Rough figures, taken from calculations and perturbed at random

1. C-type yttrium(III) oxide, pair made of a Ge substitutional on Y and an O-site vacancy: approximate HSE06 ε(1-/2-) − Ev 4.58 eV